Sr2ScRhO5 (space group Cmc2_1); ML-r2SCAN and HSE06; largest squared electromechanical coupling factor for thickness-shear vibration: 13.3 %
VZnMoO6 (space group P1); ML-r2SCAN+U; dE_g/dP: -20 meV/GPa
In2Ga2Ir3Pd (space group Amm2); ML-r²SCAN; reflectance (λ = 650 nm): 56.5 %
F-43m AlAs(100) on Amm2 BaTiO3(100); ML-r2SCAN+rVV10; interface dipole barrier: 1.15 eV